Q: What does ML-DFT-r2SCAN give for monoclinic Ti₃Zn₃Ni₂PdPt₃ [P2/m]?
A: The longitudinal wave velocity is 4.93 km/s.

Q: What does ML-DFT-r2SCAN give for tetragonal LiPt₂Ga [P4/mmm]?
A: The longitudinal wave velocity is 4.28 km/s.

Q: What does ML-DFT-r2SCAN give for tetragonal Na₂MnSnSe₄ [I4̄2m]?
A: The longitudinal wave velocity is 3.08 km/s.

Task: estimate the ML-r²SCAN+rVV10 result for Ba2SrCaSb2O [P3].
Answer: longitudinal wave velocity 3.82 km/s

Task: estimate the ML-DFT-r2SCAN result for hexagonal CoMoPd₇Au₄ [P6̄m2].
Answer: longitudinal wave velocity 4.16 km/s

Q: What does ML-DFT-r2SCAN give for orthorhombic VTiAu₆ [Pmm2]?
A: The longitudinal wave velocity is 3.74 km/s.

Task: estimate the ML-DFT-r2SCAN result for YTiC [Pmmn].
Answer: longitudinal wave velocity 6.16 km/s

Task: estimate the ML-DFT-r2SCAN result for orthorhombic BaSrGe₂ [Amm2].
Answer: longitudinal wave velocity 3.73 km/s